Calculated results with some random noise added

[approximate HSE06] diamond cubic Si in Fd-3m, complex of substitutional arsenic on the silicon sublattice and carbon at a silicon site: 0/-1 ionization level above the VBM = 0.81 eV
[approximate HSE06] monoclinic HfO2, C replacing an O atom next to Ti replacing a Hf atom: binding energy with pair and constituents neutral = 1.43 eV
[approximate HSE06] SiGe, ordered as zinc blende (the real alloy is random), As_Si-V_Si complex (remark: As_Si–v_Si(-1) can rearrange into a lower defect): binding energy (positive if they attract) (As_Si(+1) + v_Si(-2) → As_Si–v_Si(-1)) = 0.55 eV
[approximate HSE06] diamond-cubic Ge, substitutional S on the Ge site with a vacancy on the Ge sublattice as its nearest neighbour: fixed-charge binding energy (q = -1) = 2.39 eV
[approximate HSE06] beta-Ga2O3 in C2/m, substitutional Fe on the Ga sublattice beside C in place of one O atom: Fermi-level-dependent binding energy at the conduction band's bottom = -0.36 eV
[approximate HSE06] α-Al2O3, Ga occupying one Al site as a nearest neighbour of the O monovacancy: energy lowering upon pairing, Ga_Al(-1) + v_O(0) → Ga_Al–v_O(-1) = 2.14 eV
[approximate HSE06] 4H-SiC, complex of Ga substituting for Si and Be occupying one Si site at nearest-neighbour separation: charge-conserving binding energy for Be_Si(-2) + Ga_Si(-1) → Be_Si–Ga_Si(-3) = -0.75 eV
[approximate HSE06] wurtzite GaN, complex of Al at a Ga site and a Ca_Ga substitution: binding energy at E_F = mid-gap = -0.26 eV
[approximate HSE06] bixbyite Sc2O3, nearest-neighbor pair of an Al_Sc substitution and Al on the Sc site: binding energy (positive if they attract) (Al_Sc(0) + Al_Sc(+1) → Al_Sc–Al_Sc(+1)) = 0.07 eV
[approximate HSE06] wurtzite AlN in P63mc, complex of S on the N site and S substituting for N (remark: at or just beyond a band edge in HSE06): ε(-1/-2) above the valence band maximum = 6.27 eV
[approximate HSE06] rutile SnO2 in P42/mnm, nearest-neighbour pair of the Ga-on-Sn substitution and the Ga-on-Sn substitution: energy of the 0/-1 transition above the valence band top = 0.05 eV